Estimates, from a fitted model

For each compound: ML-estimated room-temperature thermal conductivity [W/(cm K)]; ML-estimated enthalpy of formation [eV/atom]; ML-estimated average volume per atom [Å³]
La(GaAs)2, 0.030 -0.84 23
Ag₆Ca₂P₅, 0.13 -0.40 18.9
Cd₀.₇₂Zn₀.₂₈S, 0.057 -0.84 24
FeAs2S4, 0.021 -0.31 21
Cu3NbS2.14Se1.86, 0.029 -0.65 21
Ca₂.₉₅In₀.₀₅Al₂Si₃O₁₂H₀.₂₈, 0.053 -3.39 10.4
NiTaSb, 0.08 -0.30 17.6
MoH₆, 0.09 0.20 7.7